Properties predicted by machine learning.

With ML-r2SCAN+rVV10 and r2SCAN, we obtain for Rb₁₅Nb₅Te₈Se₁₂ (space group Amm2) a mean longitudinal polar phonon of 12 meV.
Calculations on VBe22 (space group Fd-3m) with ML-r2SCAN yield an interband ε2 (1.25 eV) of 27.
Calculations on P2₁3 PtAl (100) grown on Pm3̄m LaAlO₃ (110) with ML-r2SCAN+rVV10 yield a shortest distance across of 1.8 Å.
Calculations on Zr₄GaN₂S (space group P6̄m2) with ML-r2SCAN (remark: probably metallic, and in good metals electrons carry most of the heat) yield a minimum lattice thermal conductivity of 1.3 W/(m K).
Calculations on SrSiNi (space group Imma) with ML-r2SCAN yield an interband ε2 (0.5 eV) of 42.
With ML-r2SCAN, we obtain for Gd₃GaO₆ (space group R3̄) a vibrational free energy (50 K) of 57 meV/atom.
With ML-r2SCAN, we obtain for Rb₃In₂H₉ (space group P6₃/mmc) a hole mass (along c) of 2.2 m_e.
Calculations on K₂Pt₂Se₇ (space group C2/c) (300 K) with ML-r2SCAN yield a frequency below which heat is carried (50%) of 25 cm-1.
Calculations on MgAs₂Te₄ (space group R3̄m) with ML-r2SCAN+rVV10 yield an electron mass (in the ab plane) of 0.17 m_e.
With ML-r2SCAN+rVV10 shifted to the HSE06 gap, we obtain for CaYAgS3 (space group Cmcm) an efficiency of an ideal solar cell 0.5 μm thick by direct absorption of 4 %.
Calculations on ZnMgCuPd (space group F4̄3m) with ML-r2SCAN yield a Poisson ratio of 0.38.
Calculations on Sr2HgS5 (space group Pnma) with ML-r2SCAN+rVV10 yield an elastic constant (C11) of 67 GPa.